Estimated by a model fitted to DFT

surrogate r2SCAN+rVV10 run on Pm-3m ZrRu(111) on Fm-3m Rh(111) finished: work of separation = 4.62 J/m²